Machine-learning estimates, not calculations

monoclinic HfO$_{2}$, Sc–Na complex (Sc$_\text{Hf}$–Na$_\text{i}$) by surrogate HSE06 (remark: shallow levels aren't counted) → trap depth E$_{c}$ − E$_{t}$ (-1/0) 0 eV
3C-SiC, migration of the Hf$_\text{Si}$–Vac$_\text{Si}$ pair, charge state -1 by ML-predicted HSE06 → migration barrier 4.42 eV
alpha-Al$_{2}$O$_{3}$, N–Sb complex (N$_\text{O}$–Sb$_\text{Al}$) by surrogate HSE06 (remark: shallow levels aren't counted) → trap level E$_{t}$ − E$_{v}$ (-3/-1) 7.54 eV